Estimated by a model fitted to DFT

{"formula": "FeAl6(100) [Cmcm]/Hf2Si(101) [I4/mcm] junction", "xc": "ML-estimated r2SCAN+rVV10", "work of separation [J/m²]": 3.53}
{"formula": "Ti3Ge(110) [I-4]/MgSc2S4(100) [Fd-3m] junction", "xc": "ML-estimated r2SCAN+rVV10", "remark": "this method failed a lab check: work of separation", "work of separation [J/m²]": 1.38}
{"formula": "Pm-3m FeCo(110) on Pm-3m NbIr3(110)", "xc": "ML-estimated r2SCAN+rVV10", "work of separation [J/m²]": 5.12}
{"formula": "CaAg(010) [Cmcm]/BeO(0001)A [P6_3mc] junction", "xc": "ML-estimated r2SCAN+rVV10", "remark": "this method failed a lab check: work of separation", "work of separation [J/m²]": 1.42}
{"formula": "Fm-3m Ir(111) on Pnma Ni2Ge(101)", "xc": "ML-estimated r2SCAN+rVV10", "work of separation [J/m²]": 4.07}
{"formula": "Tc(10-10) [P6_3/mmc]/InS(010) [Pnnm] junction", "xc": "ML-estimated r2SCAN+rVV10", "remark": "this method failed a lab check: work of separation", "work of separation [J/m²]": 2.94}
{"formula": "ScAuSn(110) [F-43m]/Bi2In4S9(001) [P2_1/m] junction", "xc": "ML-estimated r2SCAN+rVV10", "work of separation [J/m²]": 1.54}
{"formula": "NbN(10-12) [P-6m2]/NbSi2(0001) [P6_222] junction", "xc": "ML-estimated r2SCAN+rVV10", "work of separation [J/m²]": 3.65}
{"formula": "V3B4(001) [Immm]/NbAs(101) [I4_1md] junction", "xc": "ML-estimated r2SCAN+rVV10", "work of separation [J/m²]": 3.79}
{"formula": "Ta3B2(111) [P4/mbm]/ScVO4(101) [I4_1/amd] junction", "xc": "ML-estimated r2SCAN+rVV10", "remark": "this method failed a lab check: work of separation", "work of separation [J/m²]": 2.2}
{"formula": "KO(110) [Cmce]/HgF2(100) [Fm-3m] junction", "xc": "ML-estimated r2SCAN+rVV10", "work of separation [J/m²]": 1.25}
{"formula": "CuAl2(211) [I4/mcm]/AlSb(110) [F-43m] junction", "xc": "ML-estimated r2SCAN+rVV10", "remark": "this method failed a lab check: work of separation", "work of separation [J/m²]": 1.2}
{"formula": "Sc3InN(110) [Pm-3m]/CaTiO3(001) [Pnma] junction", "xc": "ML-estimated r2SCAN+rVV10", "remark": "this method failed a lab check: work of separation", "work of separation [J/m²]": 1.75}
{"formula": "Mo5Si3(100) [I4/mcm]/Ni3Si(100) [Pm-3m] junction", "xc": "ML-estimated r2SCAN+rVV10", "work of separation [J/m²]": 5.23}
{"formula": "DyH2(110) [Fm-3m]/CoGa(110) [Pm-3m] junction", "xc": "ML-estimated r2SCAN+rVV10", "work of separation [J/m²]": 2.01}
{"formula": "Ni3Se2(10-11) [R32]/Pd3Sn(110) [Pm-3m] junction", "xc": "ML-estimated r2SCAN+rVV10", "work of separation [J/m²]": 1.97}
{"formula": "MnBi(10-10) [P6_3/mmc]/Ir2Si(010) [Pnma] junction", "xc": "ML-estimated r2SCAN+rVV10", "work of separation [J/m²]": 2.35}
{"formula": "Cmm2 V2MoO8(010) on R-3c Al2O3(01-12)", "xc": "ML-estimated r2SCAN+rVV10", "work of separation [J/m²]": 1.11}
{"formula": "Tm(0001) [P6_3/mmc]/Cr3Si(100) [Pm-3n] junction", "xc": "ML-estimated r2SCAN+rVV10", "work of separation [J/m²]": 3.69}
{"formula": "NbP(001) [I4_1md]/SmSF(001) [P4/nmm] junction", "xc": "ML-estimated r2SCAN+rVV10", "remark": "this method failed a lab check: work of separation", "work of separation [J/m²]": 2.2}
{"formula": "ZrNi3(10-10) [P6_3/mmc]/BN(111)B [F-43m] junction", "xc": "ML-estimated r2SCAN+rVV10", "remark": "this method failed a lab check: work of separation", "work of separation [J/m²]": 4.22}
{"formula": "I4/mcm Nb5Si3(110) on Fm-3m RbI(100)", "xc": "ML-estimated r2SCAN+rVV10", "remark": "this method failed a lab check: work of separation", "work of separation [J/m²]": 0.7}
{"formula": "I4/mcm Fe2B(211) on Fm-3m KF(100)", "xc": "ML-estimated r2SCAN+rVV10", "remark": "this method failed a lab check: work of separation", "work of separation [J/m²]": 0.46}
{"formula": "Fm-3m Mg2Si(110) on Cmcm BaPdS2(110)", "xc": "ML-estimated r2SCAN+rVV10", "work of separation [J/m²]": 0.88}